Surrogate-model predictions for real and hypothetical materials:

interface of In$_{0.3125}$Ga$_{0.6875}$As$_{0.125}$Sb$_{0.875}$ with AlAs$_{0.1875}$Sb$_{0.8125}$, pseudomorphic on GaP$_{0.375}$Sb$_{0.625}$(110) by ML-HSE06+SOC (remark: this method failed a lab check) → conduction band offset of AlAs$_{0.1875}$Sb$_{0.8125}$ with respect to In$_{0.3125}$Ga$_{0.6875}$As$_{0.125}$Sb$_{0.875}$ 0.20 eV
interface of GaAs$_{0.4375}$P$_{0.5625}$ with GaAs$_{0.25}$Sb$_{0.75}$, pseudomorphic on InP(001) by ML-HSE06+SOC (remark: this method failed a lab check) → conduction band offset of GaAs$_{0.25}$Sb$_{0.75}$ with respect to GaAs$_{0.4375}$P$_{0.5625}$ 0.21 eV
interface of In$_{0.5}$Al$_{0.0625}$Ga$_{0.4375}$As with In$_{0.75}$Al$_{0.25}$As$_{0.5}$P$_{0.5}$, pseudomorphic on InP(001) by ML-HSE06+SOC (remark: this method failed a lab check) → conduction band offset of In$_{0.75}$Al$_{0.25}$As$_{0.5}$P$_{0.5}$ with respect to In$_{0.5}$Al$_{0.0625}$Ga$_{0.4375}$As 0.33 eV
In0.0625Al0.9375As/Hg0.0625Cd0.9375Se on InP(001) by ML-HSE06+SOC (remark: this method failed a lab check) → conduction band offset of Hg$_{0.0625}$Cd$_{0.9375}$Se with respect to In$_{0.0625}$Al$_{0.9375}$As -0.92 eV
interface of AlAs$_{0.875}$Sb$_{0.125}$ with In$_{0.75}$Al$_{0.25}$As$_{0.0625}$P$_{0.9375}$, pseudomorphic on AlAs$_{0.6875}$Sb$_{0.3125}$(001) by ML-HSE06+SOC (remark: this method failed a lab check) → conduction band offset of In$_{0.75}$Al$_{0.25}$As$_{0.0625}$P$_{0.9375}$ with respect to AlAs$_{0.875}$Sb$_{0.125}$ -0.06 eV
interface of InAs with In$_{0.375}$Al$_{0.625}$Sb, pseudomorphic on InAs(001) by ML-HSE06+SOC (remark: this method failed a lab check) → conduction band offset of In$_{0.375}$Al$_{0.625}$Sb with respect to InAs 1.36 eV
GaP/In0.375Ga0.625As on AlAs0.6875Sb0.3125(110) by ML-HSE06+SOC (remark: this method failed a lab check) → conduction band offset of In$_{0.375}$Ga$_{0.625}$As with respect to GaP -0.26 eV
interface of GaSb with In$_{0.8125}$Al$_{0.1875}$As, pseudomorphic on In$_{0.6875}$Ga$_{0.3125}$As(001) by ML-HSE06+SOC (remark: this method failed a lab check) → conduction band offset of In$_{0.8125}$Al$_{0.1875}$As with respect to GaSb -0.78 eV